Formula & Theory & Remark & Effective metal work function [eV] \\
\hline
FeNi on an a-HfO$_2$ substrate & ML-r²SCAN & a learned potential made the glass; this method failed a lab check & 4.26 \\
crystalline Ag$_3$Sc on an a-Al$_2$O$_3$ substrate, interfacial oxygen 7 nm⁻² & ML-r²SCAN & a learned potential made the glass; this method failed a lab check & 4.63 \\